Estimated by a model fitted to DFT

| Compound | Method | Remark | W_sep [J/m²] |
|---|---|---|---|
| SrTl(111) on a lanthanum indate (110) substrate | ML-predicted r²SCAN+rVV10 | this method failed a lab check: work of separation | 1.85 |
| palladium diarsenide (111) on a tellurium trioxide (0001) substrate | ML-predicted r²SCAN+rVV10 | this method failed a lab check: work of separation | 2.3 |
| TmTl(110) on a LaRh2(111) substrate | ML-predicted r²SCAN+rVV10 | - | 2.38 |
| antimony(01-15) on a molybdenum diphosphide (010) substrate | ML-predicted r²SCAN+rVV10 | - | 0.66 |
| thulium nitride (100) on an aluminum tetraoxycarbide (010) substrate | ML-predicted r²SCAN+rVV10 | - | 0.65 |
| Y4C5(100) on a zirconium pentatelluride (010) substrate | ML-predicted r²SCAN+rVV10 | - | 1.25 |
| AlB2-type yttrium disilicide (10-10) on a silver(100) substrate | ML-predicted r²SCAN+rVV10 | - | 2.36 |
| Pm-3m ZrRh3(110) on Pm-3m Ba3SnO(110) | ML-predicted r²SCAN+rVV10 | - | 1.92 |
| scandium(0001)/lead(II) oxide (001) interface | ML-predicted r²SCAN+rVV10 | this method failed a lab check: a work of adhesion's change between two substrates | 0.85 |
| ThNi2(0001) on a barium germanate (001) substrate | ML-predicted r²SCAN+rVV10 | this method failed a lab check: work of separation | 0.94 |
| P42/mnm Bi2MgO6(100) on P3121 BeF2(10-10) | ML-predicted r²SCAN+rVV10 | - | 1.64 |
| Fddd TiSi2(010) on Imm2 Cu2SnTe3(010) | ML-predicted r²SCAN+rVV10 | - | 1.46 |
| tungsten monoboride (001) on a NdGa2(0001) substrate | ML-predicted r²SCAN+rVV10 | - | 3.42 |
| lanthanum monotelluride (100) on a platinum diselenide (0001) substrate | ML-predicted r²SCAN+rVV10 | - | 1.24 |
| calcium fluoride (111) on an Ag2SiS3(10-1) substrate | ML-predicted r²SCAN+rVV10 | - | 0.24 |
| Cu3Au(111)/Sr-terminated SrVO3(001) interface | ML-predicted r²SCAN+rVV10 | this method has passed no lab check, and failed one on pairs that react | 1.09 |